1. triclinic Sr3Li4CaSe6 [P-1, no. 2], temperature: 300 K: ML-r2SCAN+rVV10 volumetric heat capacity at constant volume 1.62 MJ/(m³ K)
2. monoclinic YAuCa11 [C2/m, no. 12]: ML-r²SCAN vm 2.34 km s⁻¹
3. rhombohedral MgIn2TiO6 [R3, no. 146], temperature: 300 K: ML-r²SCAN κL,c 7.9 W m⁻¹ K⁻¹
4. tetragonal Al8CuNi10Ir [P4/mmm, no. 123]: ML-r²SCAN volume-normalized absorption cross section of a small nanosphere in water (700–1350 nm) 5.74 μm²/μm³
5. orthorhombic lanthanum diantimonide [Cmmm, no. 65]: ML-r2SCAN+rVV10 R at λ = 633 nm 46.3 %
6. monoclinic Ga2ZnSe4 [C2/m, no. 12]: ML-r2SCAN+rVV10 ΔE to next CB 0.89 eV
7. monoclinic K3Np2ZrSe6 [C2/m, no. 12]: ML-r2SCAN+rVV10 N(EF) with SOC 0.325 per eV per atom
8. orthorhombic Rb5GdO4 [Pmmn, no. 59]: ML-r²SCAN atomic volume 25.4 Å³/atom
9. monoclinic La2VAgGa [P21/m, no. 11]: ML-r²SCAN imaginary part of the interband dielectric function at 0.75 eV 47.7
10. tetragonal YFeSnP [P4/nmm, no. 129]: ML-r²SCAN Curie–Weiss temperature 711 K
11. tetragonal AgCd2InSe4 [I-42m, no. 121], substitutional vanadium on the In site, in the growth environment that most promotes this defect: ML-r2SCAN+rVV10 with HSE06 band edges (remark: further charges may be stable) E_form at the VBM (q = -1) 2.57 eV
12. triclinic BrMoF6 [P-1, no. 2]: ML-r2SCAN+U gap to the next-higher conduction band in the same spin channel 0.22 eV